Surrogate-model predictions

Formula; Space group; Case; Method; Remark; Result
C-type Y2O3; -; Ti-on-Y substitution complexed with a Hf-on-Y substitution; ML-HSE06; shallow levels aren't counted; transition level above valence band (+1/0) 4.7 eV
rutile TiO2; P42/mnm; As-on-O substitution complexed with an Ag-on-Ti substitution; ML-predicted HSE06; shallow levels aren't counted; transition level below conduction band (+6/+4) 2.7 eV
beta-Si3N4; -; N-site vacancy complexed with a Sn-on-Si substitution; ML-estimated HSE06; -; binding energy (positive if they attract) (Fermi level at the conduction band's bottom) 0.55 eV
sinoite (Si2N2O); -; In-on-Si substitution complexed with an Al-on-Si substitution; estimated HSE06; -; binding energy (positive if they attract) (Fermi level at mid-gap) -0.84 eV
BAs; F-43m; Bi migration by the interstitial mechanism, zinc-blende, charge +1; ML-estimated r²SCAN; -; migration barrier 1.98 eV
zinc blende Si0.5Ge0.5; F-43m; Ga-on-Ge substitution complexed with a Bi-on-Ge substitution, an ordered alloy; estimated HSE06; -; binding energy (positive if they attract) (between neutral defects) 1.42 eV
ZnO; -; P-on-O substitution complexed with an Ag-on-Zn substitution; surrogate HSE06; shallow levels aren't counted; transition level above valence band (+4/+2) 0.7 eV
bixbyite In2O3; Ia-3; diffusion of the Ni(In)-V(In) complex, charge state -3; ML-r²SCAN; -; migration barrier 1.86 eV
diamond (C); -; Li interstitial complexed with substitutional Si; ML-HSE06; shallow levels aren't counted; transition level above valence band (+1/0) 4.32 eV
h-BN; P63/mmc; F interstitial complexed with a Cr interstitial; estimated HSE06; shallow levels aren't counted; transition level above valence band (0/-1) 5.06 eV
HfO2; Pca21; N on O's site next to P on O's site; ML-estimated HSE06; -; binding energy (positive if they attract) (N_O(-1) + P_O(+3) → N_O–P_O(+2)) 2.34 eV
diamond cubic Si; Fd-3m; F on Si's site next to interstitial Ni; ML-predicted HSE06; -; binding energy (positive if they attract) (between neutral defects) 0.93 eV
4H-SiC; -; C-site vacancy complexed with a Li-on-Si substitution; ML-predicted HSE06; shallow levels aren't counted; transition level below conduction band (+1/0) 2.59 eV
alpha-Al2O3; R-3c; N-on-O substitution complexed with a Fe-on-Al substitution; estimated HSE06; shallow levels aren't counted; transition level above valence band (0/-1) 3.03 eV
zinc-blende InP; F-43m; interstitial Cr next to interstitial H; surrogate HSE06; -; binding energy (positive if they attract) (between neutral defects) 0.83 eV
alpha-quartz SiO2; -; Fe interstitial complexed with a Zr-on-Si substitution; estimated HSE06; shallow levels aren't counted; transition level above valence band (0/-1) 7.4 eV